These calculated values have been blurred a little, so none is exact

MgO (space group Fm-3m), Li on Mg's site next to a vacancy of Mg; approximate HSE06 hybrid DFT (remark: the host may rearrange around Li_Mg–v_Mg(+1)); (0/+1) charge transition level above the VBM: 0.7 eV
α-Al2O3 (space group R-3c), N on O's site next to a vacancy of Al; approximate HSE06 hybrid DFT (remark: N_O–v_Al can rearrange into a lower defect; v_Al can rearrange into a lower defect); pairing energy for (N$_\text{O}$-V$_\text{Al}$) (q = -1) from N$_\text{O}$ (q = 0) + V$_\text{Al}$ (q = -1) (energy released on pairing): 2.48 eV
monoclinic HfO$_2$, S substituting for O neighboring W substituting for Hf; approximate HSE06 hybrid DFT (remark: a level of S_O–W_Hf may be missing); (+2/+4) charge transition level above the VBM: 1.29 eV
bixbyite In$_2$O$_3$ (space group Ia-3), In vacancy; approximate HSE06 hybrid DFT (remark: the host may rearrange around v_In(+1)); (0/+1) charge transition level above the VBM: 0.9 eV
GaAs, migration of the Zn$_\text{Ga}$–V$_\text{Ga}$ pair, -4 charge state; approximate r2SCAN meta-GGA (remark: The guest and the vacancy have formal charges of one sign, so they may repel, and be kept together only by the definition); E$_m$ (3D): 1.67 eV
beta-Ga$_2$O$_3$ (space group C2/m), F substituting for O neighboring the Ga vacancy; approximate HSE06 hybrid DFT (remark: v_Ga(+2) can rearrange into a lower defect; the host may rearrange around v_Ga(+2); v_Ga can rearrange into a lower defect); pairing energy for Fermi level at the host's own trapped hole's level (energy released on pairing): -0.73 eV
AlN, Si substituting for Al neighboring the N vacancy; approximate HSE06 hybrid DFT (remark: Si_Al–v_N(-4) may not be converged); (-4/-3) charge transition level above the VBM: 5.46 eV
monoclinic HfZrO$_4$ (space group Pc), N substituting for O neighboring Sr substituting for Hf, ordered mixed crystal; approximate HSE06 hybrid DFT; (-1/0) charge transition level below the CBM: 3.27 eV